Estimated by a model fitted to DFT

compound & functional & remark & work of separation [J/m²] \\
\hline
In$_{6}$WO$_{12}$(0001) on top of KLaTe$_{2}$(01$\bar{1}$2) & estimated r²SCAN+rVV10 & - & 0.96 \\
Fm-3m YSb(100) on Pnma PtSi(100) & estimated r²SCAN+rVV10 & - & 1.59 \\
Ta$_{2}$Si(101) on top of Hf$_{5}$Ge$_{3}$(10$\bar{1}$1) & estimated r²SCAN+rVV10 & - & 4.23 \\
Ni$_{3}$Se$_{2}$(01$\bar{1}$2) on top of Nb$_{5}$Te$_{4}$(100) & estimated r²SCAN+rVV10 & - & 0.78 \\
c-BN(110) on top of PbSb$_{2}$O$_{6}$(10$\bar{1}$2) & estimated r²SCAN+rVV10 & - & 1.41 \\
TaIrTe$_{4}$(001) on top of hexagonal ZnS(0001)A & estimated r²SCAN+rVV10 & this method failed a lab check: work of separation & 0.3 \\
Cs$_{2}$Se$_{3}$(010) on top of Nd$_{2}$O$_{2}$Se(01$\bar{1}$1) & estimated r²SCAN+rVV10 & - & 0.38 \\
Ni$_{3}$Ge(111) on top of BaF$_{2}$(110) & estimated r²SCAN+rVV10 & this method failed a lab check: work of separation & 0.45 \\
InAs(110) on top of CsGeI$_{3}$(11$\bar{2}$0) & estimated r²SCAN+rVV10 & - & 0.32 \\
NdMg$_{2}$(100) on top of PbZrO$_{3}$(001) & estimated r²SCAN+rVV10 & this method failed a lab check: work of separation & 2.08 \\
TiSi(001) (FeB type)/V(110) interface & estimated r²SCAN+rVV10 & this method has passed no lab check, and failed one on pairs that react & 4.16 \\
NbGa$_{3}$(101) on top of MgCu$_{2}$(110) & estimated r²SCAN+rVV10 & - & 3.22 \\
NaO(10$\bar{1}$0) on top of RbN$_{3}$(100) & estimated r²SCAN+rVV10 & - & 0.95 \\
KMgF$_{3}$(100) on top of orthorhombic SrZrO$_{3}$(001) & estimated r²SCAN+rVV10 & - & 1.24 \\
Hf$_{3}$AlN(010) on top of Ti$_{2}$GaN(0001) & estimated r²SCAN+rVV10 & - & 3.96 \\
P6/mmm MgB2(10-11) on I41/amd Mo2N(001) & estimated r²SCAN+rVV10 & - & 3.09 \\
CoSn$_{2}$(110) on top of WSi$_{2}$(110) & estimated r²SCAN+rVV10 & - & 2.26 \\
LaCu$_{2}$(10$\bar{1}$1) on top of Li$_{2}$O(111) & estimated r²SCAN+rVV10 & this method failed a lab check: work of separation & 0.65 \\
ZrRu(111) on top of InP(111)A & estimated r²SCAN+rVV10 & this method failed a lab check: work of separation & 3.38 \\
As$_{2}$Se$_{3}$(010) on top of CdSnP$_{2}$(110) & estimated r²SCAN+rVV10 & - & 0.39 \\
Nb$_{3}$Si(100) on top of LiTl(110) & estimated r²SCAN+rVV10 & - & 1.93 \\
PtSi(100) on top of ZnGeAs$_{2}$(100) & estimated r²SCAN+rVV10 & this method failed a lab check: work of separation & 1.86 \\
VB(010) on top of Sr$_{4}$As$_{2}$O(001) & estimated r²SCAN+rVV10 & this method failed a lab check: work of separation & 1.35 \\
PdTe(10$\bar{1}$0) on top of rhombohedral Al$_{2}$O$_{3}$(0001) & estimated r²SCAN+rVV10 & this method failed a lab check: work of separation & 0.46 \\